Estimates, from a fitted model

For each compound: ML-estimated fundamental gap [eV]; ML-estimated isotropic shear modulus [gigapascals]; ML-estimated atomic volume [Å³]; ML-estimated thermal conductivity [W/m·K]; ML-estimated incompressibility [GPa]
KGdCdO3, 4.0 40.3 15.95 2.63 88
Rb3Se2AsS11, 2.3 7.7 28.0 0.71 13.3
Ba5Sn2Sb6, 0.24 19.0 37.2 0.83 35.0
RbAuBr2.94Cl0.06, 1.5 6.6 33.7 0.54 16.4
CrCu3Te4, 0.26 16.6 25.0 4.50 33.8
GaPd4S8, 1.1 23.5 19.23 5.6 59
Li3MoBr0.95Cl0.05O4, 4.3 20.1 14.78 1.94 35.9
CuSiSe1.23S0.77, 2.4 27.5 20.3 1.84 66